Mo [Im-3m], dilute Ca solute
functional: ML-r2SCAN meta-GGA
heat of solution with respect to the pure elemental solute: 2.86 eV

Sc [No. 191], silver dissolved at low concentration
functional: ML-r2SCAN meta-GGA
heat of solution with respect to the pure elemental solute: -0.20 eV